Formula & Symmetry & Theory & Gravimetric heat capacity at constant volume (298 K) [J/g·K] \\
\hline
cubic BaSr₃Pd & Pm-3m & ML-r2SCAN & 0.245 \\
tetragonal K₃Si(AsO₃)F₆ & P-4 & ML-r2SCAN & 0.711 \\
triclinic Cs₄PbO₄ & P-1 & ML-r2SCAN & 0.256 \\
monoclinic CoTi₂Bi₄ & C2/m & ML-r2SCAN & 0.171 \\
monoclinic SnNi₂S₄ & P2₁/m & ML-r2SCAN & 0.430 \\
monoclinic antimony sesquioxide (Sb₂O₃) & P2₁/c & ML-r²SCAN+rVV10 & 0.338 \\
monoclinic Lu₂Ni₂O₅ & C2/c & ML-r²SCAN+U & 0.330 \\
orthorhombic As₇Ir₇Pd₂Pt₃₆ & Cmm2 & ML-r2SCAN & 0.139 \\
SrCeN2 & P63/mmc & ML-r2SCAN & 0.345 \\
KTm2NbO6 & C2/m & ML-r2SCAN & 0.349 \\
rhombohedral Ag₃ScS₃ & R-3 & ML-r2SCAN & 0.352 \\
W2Zn2Bi2O & P63/mmc & ML-r²SCAN+rVV10 & 0.175 \\
hexagonal W₂Se₃S & P-6m2 & ML-r²SCAN+rVV10 & 0.211 \\
triclinic LaY₃F₁₂ & P-1 & ML-r²SCAN+rVV10 & 0.539 \\
tetragonal BaNd₂ZnO₅ & I4/mcm & ML-r2SCAN & 0.337 \\
tetragonal Hf₄ZrSnO₁₂ & P4₂/mnm & ML-r2SCAN & 0.307 \\